Estimates for ideal, clean interfaces

Formula; Functional; Remark; Interfacial work of separation [J m-2]
Pt(111)/C54-structured TiSi₂(010) stack; ML-estimated r2SCAN+rVV10; this method has passed no lab check, and failed one on pairs that react; 4.2
Fm-3m ScB12(110) on C2/c Ta6S(100); ML-estimated r2SCAN+rVV10; -; 5
AgMg(110)/polar orthorhombic hafnia-structured HfO₂(210) stack; ML-estimated r2SCAN+rVV10; this method failed a lab check: a work of adhesion's change between two substrates; 1.3
Na(110)/MoC(101̄0); ML-estimated r2SCAN+rVV10; -; 1.8
Hf(101̄1)/Na₂PtO₂(001); ML-estimated r2SCAN+rVV10; this method failed a lab check: work of separation; 2
hexagonal NbN(101̄0)/Mo(110); ML-estimated r2SCAN+rVV10; -; 3.8
PtSb(101̄0)/cubic CdS(100); ML-estimated r2SCAN+rVV10; this method failed a lab check: work of separation; 0.6
Cs(100)/CuGaO₂(011̄2); ML-estimated r2SCAN+rVV10; this method failed a lab check: work of separation; 0.7